formula	method	remark	electron barrier [eV]
interface between RhBi<sub>2</sub> and 3C-SiC(001)	ML-r²SCAN with HSE06 band edges	this method failed a lab check	0.74
interface between RuAl and AlGaN<sub>2</sub>(000-1)	ML-r²SCAN with HSE06 band edges	this method failed a lab check	2.10
PdGa5 on Ge(111)	ML-r²SCAN with HSE06 band edges	this method failed a lab check	0.69
interface between Hf<sub>2</sub>Au and CdSe(0001)	ML-r²SCAN with HSE06 band edges	this method failed a lab check	-0.48
interface between TiFe and diamond(111)	ML-r²SCAN with HSE06 band edges	this method failed a lab check	4.05
interface between EuSi<sub>2</sub> and Si(001)	ML-r²SCAN with HSE06 band edges	this method failed a lab check	0.51
interface between PdSn and AlGaN<sub>2</sub>(000-1)	ML-r²SCAN with HSE06 band edges	this method failed a lab check	2.64
interface between ScPd<sub>2</sub>Ga and Ge(111)	ML-r²SCAN with HSE06 band edges	this method failed a lab check	0.42
interface between CaSi and N-terminated diamond(110)	ML-r²SCAN with HSE06 band edges	this method failed a lab check	2.20
Ti2Ga on AlN(0001)	ML-r²SCAN with HSE06 band edges	this method failed a lab check	2.54
interface between VN and diamond(001)	ML-r²SCAN with HSE06 band edges	this method failed a lab check	4.36
interface between Hf<sub>3</sub>Rh<sub>5</sub> and AlGaN<sub>2</sub>(0001)	ML-r²SCAN with HSE06 band edges	this method failed a lab check	1.68
interface between MoB and SiGe(110)	ML-r²SCAN with HSE06 band edges	this method failed a lab check	0.65
interface between ScP and ZnO(0001)	ML-r²SCAN with HSE06 band edges	this method failed a lab check	-0.63
interface between ZrB<sub>12</sub> and ZnTe(110)	ML-r²SCAN with HSE06 band edges	this method failed a lab check	0.88
interface between Nb<sub>6</sub>C<sub>5</sub> and 3C-SiC(001)	ML-r²SCAN with HSE06 band edges	this method failed a lab check	0.32